Neural-network predictions (not simulated directly).

Compound, Symmetry, Functional, Effective mass of electrons [m₀]
Ge3S5, C2221, ML-r2SCAN+rVV10, 0.8
As2Ba5O6Sr4, P-3m1, ML-r2SCAN+rVV10, 0.5
BaLa4N4O, I4/m, ML-r²SCAN, 0.4
Gd2SSe2, Pnma, ML-r²SCAN, 0.5
C11H16I2N2OPd, C2, ML-r2SCAN+rVV10, 5
Rb6Na2Ir2Se7S, C2/c, ML-r²SCAN, 7
Al3LiN6Sr4, Im-3m, ML-r²SCAN, 0.4
Cl15Cs3Li3Sc2Y, C2/c, ML-r2SCAN+rVV10, 9
Cs2Cu2GeS4, P2/c, ML-r²SCAN, 0.5
S2SiZn2, Pmn21, ML-r2SCAN+rVV10, 0.4
Br6Fr2RbSb, Fm-3m, ML-r2SCAN+rVV10, 0.7
CaFTeYb, P4/nmm, ML-r²SCAN, 0.6
As8K2O21, C2/m, ML-r²SCAN, 0.5
Fr3TaTl2RhF13, C2/c, ML-r²SCAN, 12
Ag2LaO4, I41/a, ML-r²SCAN, 4
BeMg2S4Sr, I-42m, "ML-r2SCAN, without spin-orbit coupling, over all directions", 0.4
Cl2HgO2PbSr, Cm, ML-r²SCAN, 0.9
CdHf7O16Sr, P4/mmm, ML-r²SCAN, 0.6
CsLiTe3Th, Cmcm, ML-r2SCAN+rVV10, 0.8
Al2Co3O6, C2/m, ML-r2SCAN+U, 10
Cs2NiO4, Pnma, ML-r2SCAN+U, 13
Ag2Ba2LaTe6Y, R-3, ML-r2SCAN+rVV10, 0.7
Nb6O21Sr2Te2, C2/m, ML-r²SCAN, 1.3
SrZn(CO3)2, R-3, ML-r2SCAN+rVV10, 0.9